## SmZnCdPo2S2 (Pmn21, #31)
ML-r²SCAN shifted to the HSE06 gap results
optical anisotropy Δn in the long-wavelength limit: 0.32

## Ti5ReMoN7 (Cm, #8)
ML-r2SCAN results
mean atomic volume: 9.76 Å³ per atom

## InMg2SnCo (I4mm, #107)
ML-r2SCAN results
RMS Fermi velocity: 5.40 ×10⁵ m/s

## Ba3SnO (Pm-3m, #221)
ML-r²SCAN+rVV10 results
electronic density of states at the Fermi level N(EF): 0.0161 per eV per atom